| Crystal | Space group | Method | Result |
|---|---|---|---|
| intermetallic Mg₂ZnIn | P4/mmm | ML-DFT-r2SCAN | bulk modulus 50.2 GPa |
| Ti₆Cu₃Si₆Rh₂Au₃ | Pmc2₁ | ML-DFT-r2SCAN | plasma frequency 1.72 eV |